{"formula": "GaAlF4", "sg": "C2/m", "xc": "ML-HSE06", "predicted band gap [eV]": 4.46}
{"formula": "CsGe2As3", "sg": "Cc", "case": "(010) surface", "xc": "ML-RPBE", "energy of hydrogen adsorption with the revised Perdew–Burke–Ernzerhof (RPBE) functional [eV]": -0.08}
{"formula": "PdAs2S4(01-15) slab", "sg": "R-3m", "xc": "ML-r2SCAN+rVV10", "surface energy σ [J m-2]": 0.29}
{"formula": "amorphous Al0.41Nb0.37Hf0.22O1.98", "xc": "ML-r2SCAN", "remark": "a learned potential made the glass", "dielectric constant κ (static)": 15.6}
{"formula": "Y5Th2Se", "sg": "I4/mcm", "xc": "ML-r2SCAN+rVV10", "predicted band gap [eV]": 0.00}
{"formula": "MgNaBr3", "sg": "R-3", "xc": "ML-r2SCAN+rVV10", "predicted band gap [eV]": 5.01}
{"formula": "Sb2InS4Cl", "sg": "C2/m", "xc": "ML-HSE06", "optical permittivity ε_opt": 8.1}
{"formula": "TbBiV2O8", "sg": "I-4m2", "xc": "ML-HSE06", "remark": "4f levels left out", "predicted band gap [eV]": 4.05}